Machine-learning estimates, not calculations

| crystal | method | remark | work of separation [J/m²] |
|---|---|---|---|
| Fm-3m ThN(100) on P-43m Cu3VS4(110) | ML-r²SCAN+rVV10 | this method failed a lab check: work of separation | 1.54 |
| La(111) on CaMoO4(112) (scheelite structure) | ML-r²SCAN+rVV10 | this method failed a lab check: a work of adhesion's change between two substrates | 1.68 |
| Ba₅Nb₄O₁₅(0001) with a Ti₂O(101̄0) overlayer | ML-r²SCAN+rVV10 | this method failed a lab check: work of separation | 2.28 |
| BaMgF₄(010) with a Cs₂TeCl₆(110) overlayer | ML-r²SCAN+rVV10 | - | 0.17 |
| Li(110) with a CuAl₂(211) overlayer | ML-r²SCAN+rVV10 | - | 1.84 |
| MnTe(101̄0) with a KSnAs(101̄0) overlayer | ML-r²SCAN+rVV10 | - | 0.66 |
| I4/mmm Pt2Si(112) on P4/nmm SrHBr(001) | ML-r²SCAN+rVV10 | this method failed a lab check: work of separation | 0.38 |
| TmTl(111) with a Ni₃B(010) overlayer | ML-r²SCAN+rVV10 | - | 3.63 |